Estimates for ideal, clean interfaces

Q: What does ML-estimated r²SCAN+rVV10 give for I4/mcm AgAuF4(101) on I41/a SrZnF4(101)?
A: The work of separation is 0.6 J/m2.

Q: What does ML-estimated r²SCAN+rVV10 give for RbAlF₄ (100) on CuSbS₂ (001)?
A: The work of separation is 0.3 J/m2.

Q: What does ML-estimated r²SCAN+rVV10 give for N-ended Ti₃AlN (111) (antiperovskite structure) with a Ti (0001) overlayer (remark: this method has passed no lab check, and failed one on pairs that react)?
A: The work of separation is 4.5 J/m2.

Q: What does ML-estimated r²SCAN+rVV10 give for Sn-ended Ti₂SnC (0001) (211 MAX structure) with a Ce (001) overlayer (remark: this method has passed no lab check, and failed one on pairs that react)?
A: The work of separation is 2.8 J/m2.

Q: What does ML-estimated r²SCAN+rVV10 give for Fm-3m HfB12(111) on Fm-3m NdN(100) (remark: this method failed a lab check: work of separation)?
A: The work of separation is 2.5 J/m2.

Q: What does ML-estimated r²SCAN+rVV10 give for IrSi (011) on LaRu₂ (100)?
A: The work of separation is 3.6 J/m2.

Task: estimate the ML-estimated r²SCAN+rVV10 result for I4/m Nb5Te4(100) on P-31m BaSb2O6(10-12) (remark: this method failed a lab check: work of separation).
Answer: work of separation 1 J/m2

Task: estimate the ML-estimated r²SCAN+rVV10 result for CsAuCl₃ (001) on cubic BN (100).
Answer: work of separation 0.3 J/m2

Q: What does ML-estimated r²SCAN+rVV10 give for LaBO₃ (100) on cubic ZnS (110)?
A: The work of separation is 0.6 J/m2.

Q: What does ML-estimated r²SCAN+rVV10 give for triclinic HfZrO₄ (001) [baddeleyite (001)] on BiOI (001)?
A: The work of separation is 0.2 J/m2.

Task: estimate the ML-estimated r²SCAN+rVV10 result for PtGe₂ (110) on TiPtGe (110) (remark: this method failed a lab check: work of separation).
Answer: work of separation 2.4 J/m2

Q: What does ML-estimated r²SCAN+rVV10 give for FeCo (110) on monoclinic MoO₂ (010)?
A: The work of separation is 2.2 J/m2.